K3Cu3Sb2 (#166) by ML-DFT-r2SCAN => mean electron effective mass 0.37 electron masses
Na15Li5Ag4Te12 (#186) by ML-DFT-r2SCAN => mean electron effective mass 0.229 electron masses
Fr3SbSe4 (Pnma) by ML-r2SCAN+rVV10 => mean electron effective mass 0.60 electron masses
GeSiSe3 (#12) by ML-DFT-r2SCAN => mean electron effective mass 0.37 electron masses
RbNbV2O8 (#11) by ML-DFT-r2SCAN => mean electron effective mass 3.1 electron masses
SrCdS2 (#62) by ML-r2SCAN, without spin-orbit coupling, over all directions => mean electron effective mass 0.30 electron masses
La3H6SO5PZn (#14) by ML-r2SCAN+rVV10 => mean electron effective mass 2.47 electron masses
AcAgTeSe (#19) by ML-r2SCAN+rVV10 => mean electron effective mass 0.51 electron masses
TlZnCrO5 (#14) by ML-r2SCAN+U => mean electron effective mass 5.2 electron masses
Rb6Te2Pd3Se4Br6 (#65) by ML-r2SCAN+rVV10 => mean electron effective mass 0.58 electron masses
MgNbWO5 (#148) by ML-DFT-r2SCAN => mean electron effective mass 4.4 electron masses
CaTeO4 (#14) by ML-DFT-r2SCAN => mean electron effective mass 0.53 electron masses